These calculated values have been blurred a little, so none is exact

compound, space group, system, theory, binding energy Eb for neutral defects (positive = bound) [eV]
monoclinic HfO2, P21/c, Y on Hf's site next to Y on Hf's site, approximate HSE06 hybrid DFT, 0.61